Rough figures, taken from calculations and perturbed at random

ferroelectric orthorhombic HfO2, magnesium in place of one hafnium atom paired with a H_i interstitial
functional: approximate HSE06
thermodynamic -1/-3 level above the valence band: 4.15 eV

4H-SiC, Sc-on-Si substitution next to a vacant C site
functional: approximate HSE06
ε(-1/-2) referenced to the valence band edge: 3.18 eV

HfZrO4 (Pc), N on O's site next to N on O's site, an ordered alloy
functional: approximate HSE06
E(+2/+1) − E_VBM: 2.48 eV

monoclinic ZrO2 (P21/c), Ca_Zr-N_O complex
functional: approximate HSE06
+2/+1 level relative to the VBM: 1.59 eV

zinc-blende GaAs, complex of one Be atom in place of a host Ga atom and Cu substituting for Ga at nearest-neighbour separation
functional: approximate HSE06
ε(-2/-3) referenced to the valence band edge: 0.85 eV

rutile GeO2, Ge vacancy adjacent to the O monovacancy
functional: approximate HSE06
remark: the host may rearrange around v_Ge–v_O(+1); v_Ge–v_O can rearrange into a lower defect
ε(+1/-1) referenced to the valence band edge: 1.34 eV

rutile SnO2, Al on the Sn site next to Zn in place of one Sn atom
functional: approximate HSE06
remark: the host may rearrange around Al_Sn–Zn_Sn(0); the host may rearrange around Al_Sn–Zn_Sn(-1)
0/-1 ionization level above the VBM: 1.03 eV

diamond cubic Si (Fd-3m), C_i-N_i complex
functional: approximate HSE06
thermodynamic 0/-1 level above the valence band: 0.66 eV